Estimates for ideal, clean interfaces

[ML-predicted r2SCAN+rVV10] Pm-3m Ti3InN(100) on Pnma ThS2(100) (remark: this method failed a lab check: work of separation): ideal work of separation = 1.84 J/m²
[ML-predicted r2SCAN+rVV10] Fm-3m Al(111) on Fm-3m Ag(100): ideal work of separation = 1.97 J/m²
[ML-predicted r2SCAN+rVV10] Nd (0001) deposited on Zn₂V₂O₇ (021) (remark: this method failed a lab check: work of separation): ideal work of separation = 2.79 J/m²
[ML-predicted r2SCAN+rVV10] P6/mmm ScB2(11-20) on I4/mcm Hf2Si(101): ideal work of separation = 3.36 J/m²
[ML-predicted r2SCAN+rVV10] Cd (0001) deposited on TiSi₂ (010) [Cmcm]: ideal work of separation = 1.84 J/m²
[ML-predicted r2SCAN+rVV10] rhombohedral InSe (0001) deposited on hexagonal MoTe₂ (0001): ideal work of separation = 0.24 J/m²
[ML-predicted r2SCAN+rVV10] Ni₂Ge (001) deposited on ZrC (100): ideal work of separation = 3.07 J/m²
[ML-predicted r2SCAN+rVV10] SrSn (010) deposited on ZnSnP₂ (101) (remark: this method failed a lab check: work of separation): ideal work of separation = 0.92 J/m²